Within ML-r2SCAN+U, PdCoFrF$_5$ in #74 is found to have a CB1–CB2 separation within the CBM spin channel of 0.19 eV.

Within ML-r2SCAN, Al$_4$Mn$_2$Ge$_4$O$_{17}$ in #15 is found to have an estimated lowest direct bandgap of 1.49 eV.

Within ML-r2SCAN + spin-orbit coupling, CaSnS$_2$O$_8$ in #12 is found to have a spin splitting of the conduction band of 0.0 meV.

As3PO6 in P-3c1 was studied in ML-r2SCAN+rVV10 and r2SCAN, where its frequency of the highest polar LO mode equals 1033 cm^-1.